Estimates from a network trained on simulations for possibly hypothetical materials:

non-crystalline Te-H-W (18 at.% H and 8 at.% W, balance Te, density 1.798 g/cm³) was studied in ML-r2SCAN+rVV10 (remark: a learned potential made the glass), where its Young's modulus equals 22.0 GPa.
Within ML-r2SCAN+rVV10, non-crystalline IGZO (In:Ga:Zn = 79:16:5) (remark: a learned potential made the glass) is found to have a Young's modulus of 109 GPa.
amorphous Ge33Ca36Si31 was studied in ML-r2SCAN+rVV10 (remark: a learned potential made the glass), where its Young's modulus equals 56 GPa.
non-crystalline Te-Sb-Se (30 at.% Sb and 2 at.% Se, balance Te) was studied in ML-r2SCAN+rVV10 (remark: a learned potential made the glass), where its Young's modulus equals 21.0 GPa.
Within ML-DFT (r2SCAN), non-crystalline Ta-Te-P (11 at.% Te and 9 at.% P, balance Ta) (remark: a learned potential made the glass; the modulus is about 15% above a fully relaxed glass's) is found to have a Young's modulus of 138 GPa.
Within ML-r2SCAN+rVV10, amorphous Si86Ca11B3 oxynitride with 59% N (remark: a learned potential made the glass) is found to have a Young's modulus of 156 GPa.
non-crystalline Te-Sr-As (21 at.% Sr and 12 at.% As, balance Te) was studied in ML-r2SCAN+rVV10 (remark: a learned potential made the glass), where its Young's modulus equals 23.0 GPa.
Within ML-r2SCAN+rVV10, non-crystalline aluminum silicon boron lanthanum oxide (Si/(Al+Si+B+La) = 0.2, B/(Al+Si+B+La) = 0.16, La/(Al+Si+B+La) = 0.12) (remark: a learned potential made the glass) is found to have a Young's modulus of 93 GPa.